Surrogate-model predictions

When Mg on C's site next to vanadium (V, which isn't a vacancy) on Si's site in 4H-SiC [P63mc] is calculated with ML-predicted HSE, the pairing energy (Mg$_{C}^{0}$ + vanadium$_{Si}^{0}$ → (Mg$_{C}$-vanadium$_{Si}$)$^{0}$, > 0 is attractive) is 1.84 eV.

When C on O's site next to C on O's site in wurtzite BeO [P63mc] is calculated with surrogate HSE, the pairing energy (C$_{O}^{0}$ + C$_{O}^{+}$ → (C$_{O}$-C$_{O}$)$^{+}$, > 0 is attractive) is 4.22 eV.

We ran ML-predicted HSE on As on N's site next to Sn on Si's site in β-Si3N4 [P63/m] (remark: shallow levels aren't counted) and found that its ε(2-/0) − E$_{v}$ is 3.98 eV.

When a Te–Ta defect pair (Te$_{P}$–Ta$_{Ga}$) in GaP (gallium(III) phosphide) is calculated with ML-estimated HSE, the pairing energy (Ta$_{Ga}^{0}$ + Te$_{P}^{+}$ → (Ta$_{Ga}$-Te$_{P}$)$^{+}$, > 0 is attractive) is 0.41 eV.

When Mn on Al's site next to Mn on Al's site in wurtzite AlN [P63mc] is calculated with ML-estimated HSE (remark: shallow levels aren't counted), the ε(2-/-) − E$_{v}$ is 3.06 eV.

We ran ML-predicted HSE on a Cr–vacancy defect pair (Cr$_{i}$–V$_{N}$) in GaN (gallium(III) nitride) and found that its pairing energy (V$_{N}^{0}$ + Cr$_{i}^{0}$ → (V$_{N}$-Cr$_{i}$)$^{0}$, > 0 is attractive) is 2.5 eV.

We ran ML-estimated HSE on a Fe–Cu defect pair (Fe$_{i}$–Cu$_{i}$) in monoclinic zirconium oxide and found that its pairing energy (neutral defects, > 0 is attractive) is 0.48 eV.

We ran estimated HSE on a Fe–Zn defect pair (Fe$_{i}$–Zn$_{Si}$) in Si (silicon) (remark: shallow levels aren't counted) and found that its ε(0/+) − E$_{v}$ is 0.15 eV.

We ran surrogate HSE on a Zr–Nb defect pair (Zr$_{Hf}$–Nb$_{Hf}$) in monoclinic hafnium dioxide [#14] and found that its pairing energy (neutral defects, > 0 is attractive) is 0 eV.

When P on As's site next to Si on As's site in zinc-blende GaAs [F-43m] is calculated with surrogate HSE, the pairing energy (P$_{As}^{0}$ + Si$_{As}^{-}$ → (P$_{As}$-Si$_{As}$)$^{-}$, > 0 is attractive) is 0.02 eV.

We ran ML-predicted r²SCAN on Br migration by the interstitial mechanism in Y3Al5O12 [Ia-3d] (garnet, charge +1) and found that its migration barrier is 1.09 eV.

When a Zn–S defect pair (Zn$_{Mo}$–S$_{Mo}$) in 2H-molybdenum(IV) sulfide is calculated with ML-estimated HSE (remark: shallow levels aren't counted), the ε(2-/-) − E$_{v}$ is 0.79 eV.

When a Re–F defect pair (Re$_{In}$–F$_{O}$) in bixbyite indium sesquioxide is calculated with ML-predicted HSE, the pairing energy (F$_{O}^{+}$ + Re$_{In}^{4+}$ → (F$_{O}$-Re$_{In}$)$^{5+}$, > 0 is attractive) is -1.48 eV.

We ran ML-predicted HSE on a Be–Mg defect pair (Be$_{i}$–Mg$_{Si}$) in α-quartz silicon dioxide and found that its pairing energy (neutral defects, > 0 is attractive) is 8.78 eV.

When diffusion of Sc-site La via Sc vacancies in bixbyite scandium(III) oxide (-3 charge state) is calculated with ML-r²SCAN, the migration barrier is 2.93 eV.

We ran ML-estimated HSE on C on O's site next to interstitial Na in rutile SnO2 [P42/mnm] and found that its pairing energy (C$_{O}^{-}$ + Na$_{i}^{+}$ → (C$_{O}$-Na$_{i}$)$^{0}$, > 0 is attractive) is 0.48 eV.